Surrogate-model predictions

surrogate r2SCAN+rVV10 predicts that Pm-3m NbIr3(110) on Fd-3m LaRh2(110) has a work of separation of 4.99 J/m². surrogate r2SCAN+rVV10 gives an oP10-CrB4(100)/cubic PbF2(111) stack (remark: this method failed a lab check: work of separation) a work of separation of 1.7 J/m².